These calculated values have been blurred a little, so none is exact

{"compound": "α-aluminium oxide", "space_group": "R-3c", "system": "H–Y complex (H_i–Y_Al)", "method": "approximate DFT-HSE06", "binding energy of the complex for (Y_Al-H_i)^{+} formed from Y_Al^{0} + H_i^{+} (energy released on pairing) [eV]": 0.44}
{"compound": "4H-carborundum", "space_group": "P63mc", "system": "Cl–B complex (Cl_C–B_C)", "method": "approximate DFT-HSE06", "binding energy of the complex for (B_C-Cl_C)^{2+} formed from B_C^{-} + Cl_C^{3+} (energy released on pairing) [eV]": 1.38}
{"compound": "baddeleyite-type hafnium dioxide", "system": "Ta–Lu complex (Ta_Hf–Lu_Hf)", "method": "approximate DFT-HSE06", "binding energy of the complex for (Lu_Hf-Ta_Hf)^{-} formed from Lu_Hf^{-} + Ta_Hf^{0} (energy released on pairing) [eV]": 0.29}
{"compound": "α-quartz silicon dioxide", "system": "Hf–Hf complex (Hf_Si–Hf_Si)", "method": "approximate DFT-HSE06", "binding energy of the complex for (Hf_Si-Hf_Si)^{+} formed from Hf_Si^{0} + Hf_Si^{0} + h⁺ (energy released on pairing) [eV]": 0.61}